Estimated by a model fitted to DFT

ML-estimated r²SCAN+rVV10 gives MoTe2(001) [P2_1/m] on top of YNi2(100) [Fd-3m] a work of interfacial separation of 1.52 J/m².
ML-estimated r²SCAN+rVV10 predicts that RuO2(100) [P4_2/mnm] on top of YPt3(100) [Pm-3m] has a work of interfacial separation of 2.62 J/m².
ML-estimated r²SCAN+rVV10 gives KBr(100) [Fm-3m] on top of Na2PtO2(001) [Immm] a work of interfacial separation of 0.58 J/m².
ML-estimated r²SCAN+rVV10 gives Pnma CoB(110) on P6/mmm VB2(10-12) a work of interfacial separation of 5.27 J/m².
ML-estimated r²SCAN+rVV10 predicts that Ca(110) [Fm-3m] on top of K2PtCl6(110) [Fm-3m] (remark: this method failed a lab check: work of separation) has a work of interfacial separation of 2.88 J/m².
ML-estimated r²SCAN+rVV10 gives MoO2(10-1) [P2_1/c] on top of V(110) [Im-3m] a work of interfacial separation of 4.6 J/m².
ML-estimated r²SCAN+rVV10 predicts that Ag(111) [Fm-3m] on top of BiO2(111) [C2/c] (remark: this method failed a lab check: work of separation) has a work of interfacial separation of 1.83 J/m².
ML-estimated r²SCAN+rVV10 gives MoP(0001) [P-6m2] on top of MoS2(0001) [P6_3/mmc] (remark: this method failed a lab check: work of separation) a work of interfacial separation of 2.43 J/m².
ML-estimated r²SCAN+rVV10 predicts that Nb2GaC(0001) [P6_3/mmc] on top of YPt2(111) [Fd-3m] has a work of interfacial separation of 4.92 J/m².
ML-estimated r²SCAN+rVV10 predicts that Au(111) [Fm-3m] on top of Ba2TiO4(001) [P2_1/c] (remark: this method failed a lab check: work of separation) has a work of interfacial separation of 0.7 J/m².
ML-estimated r²SCAN+rVV10 gives PtSi(100) [Pnma] on top of CdS(110) [F-43m] (remark: this method failed a lab check: work of separation) a work of interfacial separation of 1.66 J/m².
ML-estimated r²SCAN+rVV10 gives P-62m TaN(10-11) on F-43m BeSe(100) (remark: this method failed a lab check: work of separation) a work of interfacial separation of 1.73 J/m².
ML-estimated r²SCAN+rVV10 predicts that HfRu(110) [Pm-3m] on top of ZrO2(100) [P4_2/nmc] (remark: this method failed a lab check: work of separation) has a work of interfacial separation of 2.08 J/m².
ML-estimated r²SCAN+rVV10 gives TbMg(111) [Pm-3m] on top of Er(0001) [P6_3/mmc] a work of interfacial separation of 2.09 J/m².
ML-estimated r²SCAN+rVV10 predicts that Sn(101) [I4_1/amd] on top of FePt(001) [P4/mmm] has a work of interfacial separation of 3.31 J/m².
ML-estimated r²SCAN+rVV10 predicts that Cu6Sn5(100) [C2/c] on top of LaMg(100) [Pm-3m] has a work of interfacial separation of 2.28 J/m².
ML-estimated r²SCAN+rVV10 predicts that MnSb(10-10) [P6_3/mmc] on top of Cu2ZnGeTe4(001) [I-4] (remark: this method failed a lab check: work of separation) has a work of interfacial separation of 0.9 J/m².
ML-estimated r²SCAN+rVV10 predicts that Nb3Au(110) [Pm-3n] on top of K3AuO(110) [Pm-3m] (remark: this method failed a lab check: work of separation) has a work of interfacial separation of 2.3 J/m².
ML-estimated r²SCAN+rVV10 gives PrMg(111) [Pm-3m] on top of Mg2PN3(100) [Cmc2_1] (remark: this method failed a lab check: work of separation) a work of interfacial separation of 1.57 J/m².
ML-estimated r²SCAN+rVV10 gives SnSb2Te4(0001) [R-3m] on top of NaCl(110) [Fm-3m] a work of interfacial separation of 0.25 J/m².
ML-estimated r²SCAN+rVV10 gives Fm-3m PtIn2(110) on Pm-3m LuMg(110) a work of interfacial separation of 2.5 J/m².
ML-estimated r²SCAN+rVV10 gives Al(111) [Fm-3m] on top of CaPdF6(11-20) [R-3] (remark: this method failed a lab check: work of separation) a work of interfacial separation of 3.02 J/m².
ML-estimated r²SCAN+rVV10 predicts that Ti2AlN(0001) [P6_3/mmc] on top of SrHg(110) [Pm-3m] has a work of interfacial separation of 2.34 J/m².
ML-estimated r²SCAN+rVV10 predicts that ScGe(010) [Cmcm] on top of Cu2SnS3(010) [Cc] (remark: this method failed a lab check: work of separation) has a work of interfacial separation of 1.72 J/m².
ML-estimated r²SCAN+rVV10 predicts that a Be(0001) coating on IrSi(011) (MnP type) (remark: this method has passed no lab check, and failed one on pairs that react) has a work of separation (WoS) of 2.86 J/m².
ML-estimated r²SCAN+rVV10 gives TbNiSb(110) [F-43m] on top of BaF2(110) [Fm-3m] a work of interfacial separation of 0.97 J/m².
ML-estimated r²SCAN+rVV10 predicts that PdGe(011) [Pnma] on top of BaAg2(011) [Imma] has a work of interfacial separation of 1.75 J/m².
ML-estimated r²SCAN+rVV10 predicts that HgPo(100) [Fm-3m] on top of BaTe(100) [Fm-3m] (remark: this method failed a lab check: work of separation) has a work of interfacial separation of 0.56 J/m².
ML-estimated r²SCAN+rVV10 gives Nb2B3(010) [Cmcm] on top of Si(110) [Fd-3m] (remark: this method failed a lab check: work of separation) a work of interfacial separation of 3.78 J/m².
ML-estimated r²SCAN+rVV10 predicts that Pd2B(110) [Pnnm] on top of CsAgO(110) [I4/m] (remark: this method failed a lab check: work of separation) has a work of interfacial separation of 0.91 J/m².
ML-estimated r²SCAN+rVV10 predicts that Zr3Al3C5(0001) [P6_3/mmc] on top of Co2FeAl(111) [Fm-3m] has a work of interfacial separation of 3.19 J/m².
ML-estimated r²SCAN+rVV10 gives Nd2O2S(0001) [P-3m1] on top of Tl2O(0001) [R-3m] a work of interfacial separation of 0.47 J/m².